Learned estimates of DFT results for materials that may not exist (not first-principles results):

compound, space group, functional, hole mass [m_e]
NbK3Cs2O6, No. 141, ML-r²SCAN, 6.4
VSn2Ba3O9, No. 12, ML-r2SCAN+U, 8.1
B4H16Cl6N2Sn, No. 58, ML-r2SCAN+rVV10, 2.01
Zn5Be5B5As2P3N20, No. 9, ML-r²SCAN, 1.35